Surrogate-model predictions

Crystal  Space group  Case  Theory  Migration barrier [eV]
lanthana (La2O3)  #164  migration of the arsenic interstitial, hexagonal, q=+5  estimated r2SCAN meta-GGA  1.89